Approximate values from a learned model for real and hypothetical materials (not calculations):

formula; symmetry; functional; remark; result
Cd0.375Mg0.625S0.9375Te0.0625/Al0.6875Ga0.3125As, coherently strained to (001)-oriented GaAs; -; ML-HSE06 + spin-orbit coupling; this method failed a lab check; hole barrier from the first layer into the second -1.24 eV
Ca2InF6; C2/m; ML-r2SCAN; -; hole mass 7.1 m_e